| Crystal | Theory | Remark | Average coordination number Z |
|---|---|---|---|
| Sb-Se-Si-Ag glass (36 at.% Se, 12 at.% Si and 5 at.% Ag, balance Sb) | ML-r²SCAN+rVV10 | a learned potential made the glass | 3.0 |
| glassy Fe-Ti-W (12 at.% Ti and 9 at.% W, balance Fe) | ML-r2SCAN | a learned potential made the glass | 12.7 |
| amorphous Fe68Si27P5 | ML-r2SCAN | a learned potential made the glass | 12.1 |
| Si0.159C0.5N0.341:H glass (12 at.% H, 2.307 g/cm3) | ML-r²SCAN+rVV10 | a learned potential made the glass; the potential biases the coordination | 3.0 |
| glassy Zr-Fe-P (35 at.% Fe and 19 at.% P, balance Zr) | ML-r2SCAN | a learned potential made the glass | 11.8 |
| SiB3.35N0.65 glass (1.885 g/cm3) | ML-r²SCAN+rVV10 | a learned potential made the glass; the potential biases the coordination | 4.5 |
| amorphous Ni35P24Co20B21 | ML-r2SCAN | a learned potential made the glass | 10.1 |
| glassy Mo-Cu-Zr (25 at.% Cu and 17 at.% Zr, balance Mo) | ML-r2SCAN | a learned potential made the glass | 12.6 |
| amorphous Sb28Ge72 | ML-r²SCAN+rVV10 | a learned potential made the glass | 3.9 |
| glassy Co-P-Fe (14 at.% P and 12 at.% Fe, balance Co) | ML-r2SCAN | a learned potential made the glass | 12.4 |
| amorphous Ge7Ti75Se18 | ML-r²SCAN+rVV10 | a learned potential made the glass | 10.9 |
| Te-Se-Sb glass (29 at.% Se and 23 at.% Sb, balance Te) | ML-r²SCAN+rVV10 | a learned potential made the glass | 2.5 |
| Se-Ge-Bi glass (32 at.% Ge and 27 at.% Bi, balance Se) | ML-r²SCAN+rVV10 | a learned potential made the glass | 3.2 |
| C-B glass (38 at.% B, balance C, 2.006 g/cm3) | ML-r²SCAN+rVV10 | a learned potential made the glass; the potential biases the coordination | 3.4 |
| Sb-Se-P-Ge glass (44 at.% Se, 7 at.% P and 5 at.% Ge, balance Sb) | ML-r²SCAN+rVV10 | a learned potential made the glass | 2.7 |
| amorphous Ge44In12S17Te27 | ML-r²SCAN+rVV10 | a learned potential made the glass | 3.3 |